- MgCd8TeSe4O4 (space group P-1): ML-r²SCAN+rVV10 formation energy -1.06 eV/atom
- NbOCl2 (2L): ML-r²SCAN+rVV10 (remark: this method failed a lab check) work of separation 0.218 J/m²